Learned estimates of DFT results for known or invented materials (not first-principles results).

We ran ML-HSE06+SOC on the Si$_{1-x}$Ge$_x$ (x = 0.28125)/Si$_{1-x}$Ge$_x$ (x = 0.625) interface, (001) orientation, at the in-plane lattice constant of Si$_{0.75}$Ge$_{0.25}$ (remark: this method failed a lab check) and found that its hole barrier from the first layer into the second is -0.36 eV.
When the Si$_{1-x}$Ge$_x$ (x = 0.6875)/Zn$_x$Cd$_{1-x}$S (x = 0.4375) interface, (001) orientation, at the in-plane lattice constant of Ge is calculated with ML-HSE06+SOC (remark: this method failed a lab check), the hole barrier from the first layer into the second is 1.79 eV.
We ran ML-HSE06+SOC on the Hg$_x$Cd$_{1-x}$S (x = 0.375)/InAs$_{1-x}$P$_x$ (x = 0.625) interface, (001) orientation, at the in-plane lattice constant of In$_{0.625}$Al$_{0.375}$As (remark: this method failed a lab check) and found that its hole barrier from the first layer into the second is -0.71 eV.
When the In$_{0.1875}$Al$_{0.0625}$Ga$_{0.75}$As/In$_x$Ga$_{1-x}$P (x = 0.25) interface, (110) orientation, at the in-plane lattice constant of GaAs is calculated with ML-HSE06+SOC (remark: this method failed a lab check), the hole barrier from the first layer into the second is 0.48 eV.
When the Al$_{0.375}$Ga$_{0.625}$P$_{0.0625}$Sb$_{0.9375}$/CdS$_{0.5}$Se$_{0.4375}$Te$_{0.0625}$ interface, (001) orientation, at the in-plane lattice constant of InAs is calculated with ML-HSE06+SOC (remark: this method failed a lab check), the hole barrier from the first layer into the second is 1.35 eV.
When the AlAs/Al$_{0.5}$Ga$_{0.5}$As$_{0.25}$Sb$_{0.75}$ interface, (001) orientation, at the in-plane lattice constant of GaAs is calculated with ML-HSE06+SOC (remark: this method failed a lab check), the hole barrier from the first layer into the second is -1.32 eV.
We ran ML-HSE06+SOC on the In$_x$Al$_{1-x}$As (x = 0.75)/In$_{0.75}$Ga$_{0.25}$As$_{0.75}$Sb$_{0.25}$ interface, (001) orientation, at the in-plane lattice constant of In$_{0.875}$Al$_{0.125}$As (remark: this method failed a lab check) and found that its hole barrier from the first layer into the second is -0.37 eV.
When Ge/Si0.375Ge0.625 on Si0.5Ge0.5(001) is calculated with ML-HSE06+SOC (remark: this method failed a lab check), the hole barrier from the first layer into the second is 0.40 eV.
When the In$_{0.0625}$Al$_{0.6875}$Ga$_{0.25}$As/Al$_{0.25}$Ga$_{0.75}$As$_{0.625}$Sb$_{0.375}$ interface, (110) orientation, at the in-plane lattice constant of AlAs$_{0.625}$Sb$_{0.375}$ is calculated with ML-HSE06+SOC (remark: this method failed a lab check), the hole barrier from the first layer into the second is -0.52 eV.
When In0.625Ga0.375As0.75P0.25/In0.625Al0.375As0.8125P0.1875 on InP(001) is calculated with ML-HSE06+SOC (remark: this method failed a lab check), the hole barrier from the first layer into the second is 0.17 eV.
We ran ML-HSE06+SOC on the Al$_x$Ga$_{1-x}$As (x = 0.8125)/InAs$_{1-x}$P$_x$ (x = 0.375) interface, (110) orientation, at the in-plane lattice constant of GaAs (remark: this method failed a lab check) and found that its hole barrier from the first layer into the second is -0.65 eV.
We ran ML-HSE06+SOC on the Hg$_x$Mg$_{1-x}$Te (x = 0.6875)/CdSe$_{1-x}$Te$_x$ (x = 0.4375) interface, (001) orientation, at the in-plane lattice constant of CdTe (remark: this method failed a lab check) and found that its hole barrier from the first layer into the second is 0.32 eV.
When the In$_x$Ga$_{1-x}$P (x = 0.6875)/In$_{0.8125}$Ga$_{0.1875}$As$_{0.5}$P$_{0.5}$ interface, (001) orientation, at the in-plane lattice constant of In$_{0.3125}$Al$_{0.6875}$As is calculated with ML-HSE06+SOC (remark: this method failed a lab check), the hole barrier from the first layer into the second is -0.29 eV.
When the In$_{0.25}$Ga$_{0.75}$As$_{0.3125}$Sb$_{0.6875}$/AlAs$_{1-x}$Sb$_x$ (x = 0.6875) interface, (001) orientation, at the in-plane lattice constant of Al$_{0.8125}$Ga$_{0.1875}$Sb is calculated with ML-HSE06+SOC (remark: this method failed a lab check), the hole barrier from the first layer into the second is 0.42 eV.
We ran ML-HSE06+SOC on the In$_x$Ga$_{1-x}$As (x = 0.25)/In$_x$Ga$_{1-x}$As (x = 0.4375) interface, (001) orientation, at the in-plane lattice constant of InP (remark: this method failed a lab check) and found that its hole barrier from the first layer into the second is 0.07 eV.
When the Si$_{1-x}$Ge$_x$ (x = 0.90625)/In$_{0.0625}$Al$_{0.125}$Ga$_{0.8125}$P$_{0.875}$Sb$_{0.125}$ interface, (001) orientation, at the in-plane lattice constant of Si is calculated with ML-HSE06+SOC (remark: this method failed a lab check), the hole barrier from the first layer into the second is 0.75 eV.
When In0.375Al0.625Sb/In0.875Al0.125Sb on InP0.4375Sb0.5625(001) is calculated with ML-HSE06+SOC (remark: this method failed a lab check), the hole barrier from the first layer into the second is -0.34 eV.
When the Al$_{0.6875}$Ga$_{0.3125}$P$_{0.625}$Sb$_{0.375}$/GaAs interface, (001) orientation, at the in-plane lattice constant of InAs$_{0.25}$P$_{0.75}$ is calculated with ML-HSE06+SOC (remark: this method failed a lab check), the hole barrier from the first layer into the second is -0.17 eV.
We ran ML-HSE06+SOC on the Si$_{1-x}$Sn$_x$ (x = 0.09375)/Ge$_{1-x}$Sn$_x$ (x = 0.03125) interface, (001) orientation, at the in-plane lattice constant of GaAs (remark: this method failed a lab check) and found that its hole barrier from the first layer into the second is -0.55 eV.
We ran ML-HSE06+SOC on the In$_x$Al$_{1-x}$As (x = 0.75)/In$_{0.8125}$Ga$_{0.1875}$As$_{0.875}$Sb$_{0.125}$ interface, (110) orientation, at the in-plane lattice constant of ZnS$_{0.25}$Te$_{0.75}$ (remark: this method failed a lab check) and found that its hole barrier from the first layer into the second is -0.36 eV.
When In0.75Al0.25As/GaP0.0625Sb0.9375 on InAs(110) is calculated with ML-HSE06+SOC (remark: this method failed a lab check), the hole barrier from the first layer into the second is -0.66 eV.
When the In$_{0.1875}$Al$_{0.125}$Ga$_{0.6875}$As/GaSb interface, (110) orientation, at the in-plane lattice constant of Ge is calculated with ML-HSE06+SOC (remark: this method failed a lab check), the hole barrier from the first layer into the second is -1.14 eV.
When the GaAs/GaAs$_{1-x}$P$_x$ (x = 0.1875) interface, (001) orientation, at the in-plane lattice constant of InP is calculated with ML-HSE06+SOC (remark: this method failed a lab check), the hole barrier from the first layer into the second is 0.03 eV.
We ran ML-HSE06+SOC on the In$_x$Ga$_{1-x}$As (x = 0.5)/MgS$_{0.5}$Se$_{0.1875}$Te$_{0.3125}$ interface, (110) orientation, at the in-plane lattice constant of Si$_{0.75}$Ge$_{0.25}$ (remark: this method failed a lab check) and found that its hole barrier from the first layer into the second is 1.15 eV.